GaCuAl (P-62m)
functional: ML-r²SCAN
bulk modulus B: 104 GPa

CaSnAs2 (I-42d)
functional: ML-r²SCAN+rVV10
bulk modulus B: 41.4 GPa